# Machine-learning estimates for possibly hypothetical materials

Mg2Gd3Y3O13 (P63/m) was studied in ML-hybrid DFT (HSE06), where its estimated band gap equals 3.7 eV.

Sr(K) in trigonal K₂GeF₆ (at the defect's most favorable μ limit) was studied in ML-r2SCAN with HSE06 band edges (remark: further charges may be stable), where its formation energy with Fermi level in mid gap equals -0.8 eV.